Surrogate-model predictions

compound & space group & case & theory & remark & result \\
\hline
bixbyite In₂O₃ & No. 206 & defect pair of vanadium at an interstitial site and an indium monovacancy & estimated HSE06 & - & pairing energy for V_In⁻¹ + vanadiumᵢ⁺² → (V_In-vanadiumᵢ)⁺¹ (energy released on pairing) 4.71 eV \\
wurtzite GaN & No. 186 & Hᵢ–Be_Ga pair & estimated HSE06 & - & pairing energy for Be_Ga⁻¹ + Hᵢ⁺¹ → (Be_Ga-Hᵢ)⁰ (energy released on pairing) 1.64 eV \\
InGaZnO₄ & No. 10 & Fᵢ–Ge_Zn pair, chemically ordered alloy & ML-HSE06 & shallow levels aren't counted & (+2/+1) charge transition level above the VBM 0.1 eV \\
Si & No. 227 & migration of the platinum interstitial, diamond-cubic, q=+1 & ML-estimated r2SCAN & - & migration barrier 0.36 eV \\
zinc blende InP & - & Ga_P–Cd_In pair & estimated HSE06 & - & pairing energy for Cd_In⁻¹ + Ga_P⁺⁴ → (Cd_In-Ga_P)⁺³ (energy released on pairing) 1.82 eV \\
SnO₂ & No. 136 & diffusion of oxygen-site sulfur via oxygen vacancies, rutile, q=0 & estimated HSE06 & - & migration barrier 3.16 eV \\
ZnTe & No. 216 & migration of the hafnium interstitial, zinc-blende, q=+1 & surrogate HSE06 & - & migration barrier 1.76 eV \\
SiO₂ & No. 154 & migration of the hydrogen interstitial, α-quartz, q=+1 & ML-estimated HSE06 & - & migration barrier 0.47 eV \\